A fitted model's guesses for materials that may not exist

ML-r2SCAN run on Lu₂V₂GePd₂O₁₄ (C2) finished: predicted bandgap volume deformation potential α_V = -1.50 eV
ML-r2SCAN+U run on DyBrO₃ (Pnma) (remark: 4f levels left out) finished: predicted bandgap volume deformation potential α_V = -0.01 eV
ML-r2SCAN run on Ca₂Ac₂GeO₇ (P1̄) finished: predicted bandgap volume deformation potential α_V = -4.01 eV
ML-r2SCAN+U run on YBi3(BO3)4 (R32) finished: predicted bandgap volume deformation potential α_V = -0.41 eV
ML-r2SCAN+U run on Na2NbCu4BiO11 (R3) finished: predicted bandgap volume deformation potential α_V = -0.22 eV
ML-r2SCAN+rVV10 run on Tl₂Se₃ (Imm2) finished: predicted bandgap volume deformation potential α_V = 1.29 eV
ML-r2SCAN run on RbH₂PCl₄ (Fdd2) finished: predicted bandgap volume deformation potential α_V = 0.14 eV
ML-r2SCAN run on AlIn₂F₅ (C2/c) finished: predicted bandgap volume deformation potential α_V = 3.97 eV
ML-r2SCAN+U run on MgNiAs₂O₇ (P1̄) finished: predicted bandgap volume deformation potential α_V = -1.69 eV
ML-r2SCAN run on CaNbAsO6 (P21/c) finished: predicted bandgap volume deformation potential α_V = -1.42 eV
ML-r2SCAN+rVV10 run on Na(H₃PO₄)(HWO₄) (P2₁) finished: predicted bandgap volume deformation potential α_V = -0.10 eV
ML-r2SCAN run on Mg15Sn16GeBP31 (P1) finished: predicted bandgap volume deformation potential α_V = -3.69 eV
ML-r2SCAN run on Sr₂CdZnO₂Se₂ (P3m1) finished: predicted bandgap volume deformation potential α_V = -3.31 eV
ML-r2SCAN+U run on RuCr₃(ScO₃)₄ (R32) finished: predicted bandgap volume deformation potential α_V = 0.14 eV
ML-r2SCAN+U run on BeNiP₂O₇ (P1̄) finished: predicted bandgap volume deformation potential α_V = -1.42 eV
ML-r2SCAN run on TiSeS₂ (P2₁/m) finished: predicted bandgap volume deformation potential α_V = 1.03 eV
ML-r2SCAN+U run on CuMn₂Ti₃(PO₄)₆ (P1) finished: predicted bandgap volume deformation potential α_V = 0.53 eV
ML-r2SCAN run on SrSeO₃ (P2₁/c) finished: predicted bandgap volume deformation potential α_V = 0.21 eV
ML-r2SCAN run on Sr3Ga10TiO20 (C2/m) finished: predicted bandgap volume deformation potential α_V = -2.49 eV
ML-r2SCAN+rVV10 run on Ge₁₀H₁₄F₃NaO₅S (P1̄) finished: predicted bandgap volume deformation potential α_V = 1.73 eV
ML-r2SCAN+rVV10 run on B₁₄Br₈Li₂O₄ (P2₁/c) finished: predicted bandgap volume deformation potential α_V = 0.32 eV
ML-r2SCAN+rVV10 run on BaSnF₆ (P1) finished: predicted bandgap volume deformation potential α_V = -1.16 eV
ML-r2SCAN+U run on Sr₂Co(CO₃)₃ (P1̄) finished: predicted bandgap volume deformation potential α_V = 0.26 eV